Values estimated by a neural network:

ML-r²SCAN run on Sc3TiGa2Cu15O17 in Cm, monoclinic finished: electron polaron coupling constant α = 1.2